Estimated by a model fitted to DFT

## P21/c Pd7Se2(001) on Fm-3m YN(100)
ML-predicted r2SCAN+rVV10 results
remark: this method failed a lab check: work of separation
work of separation: 1.83 J/m²

## R-3m Ti8C5(0001) on R-3m CdCl2(0001)
ML-predicted r2SCAN+rVV10 results
remark: this method failed a lab check: work of separation
work of separation: 2.24 J/m²